Surrogate-model predictions

beta-gallium oxide in C2/m, defect pair of Cl replacing O and Cd replacing Ga
functional: ML-HSE06
remark: shallow levels aren't counted
(+1/+2) CTL above the VBM: 0.3 eV

anatase titanium dioxide in I4_1/amd, defect pair of Co in an interstitial position and Si replacing Ti
functional: estimated HSE06
pair binding energy (positive means attraction) for Fermi energy at the conduction band edge: 0.24 eV

2H-tungsten diselenide in P6_3/mmc, defect pair of F in an interstitial position and F in an interstitial position
functional: estimated HSE06
pair binding energy (positive means attraction) for neutral pair from neutral constituents: 0.13 eV

cubic BAs in F-43m, Sr on B's site next to interstitial As
functional: ML-predicted HSE06
remark: shallow levels aren't counted
(-2/-1) CTL below the CBM: 0.11 eV

periclase (magnesium oxide), defect pair of the O vacancy and Y replacing Mg
functional: ML-predicted HSE06
remark: shallow levels aren't counted
(+1/+2) CTL above the VBM: 3.1 eV

bixbyite indium oxide, defect pair of Si replacing In and Ca replacing In
functional: ML-estimated HSE06
remark: shallow levels aren't counted
(+1/+2) CTL above the VBM: 0.36 eV

wurtzite zinc oxide in P6_3mc, defect pair of the O vacancy and Lu replacing Zn
functional: surrogate HSE06
pair binding energy (positive means attraction) for neutral pair from neutral constituents: -0.18 eV

h-boron nitride in P6_3/mmc, defect pair of Li in an interstitial position and Fe in an interstitial position
functional: ML-estimated HSE06
remark: shallow levels aren't counted
(-1/0) CTL above the VBM: 4.12 eV

rock-salt titanium carbide, migration of the F interstitial
functional: surrogate r2SCAN
migration barrier: 3.3 eV

corundum alumina, migration of the Mo interstitial, q = +1
functional: ML-predicted HSE06
migration barrier: 2.99 eV

4H-SiC in P63mc, B on C's site next to interstitial Li
functional: estimated HSE06
remark: shallow levels aren't counted
(0/+1) CTL below the CBM: 2.94 eV

argutite (germanium dioxide), defect pair of Zr replacing Ge and Zn replacing Ge
functional: estimated HSE06
pair binding energy (positive means attraction) for (Zn_Ge-Zr_Ge)[-2] from Zn_Ge[-2] + Zr_Ge[0]: 0.2 eV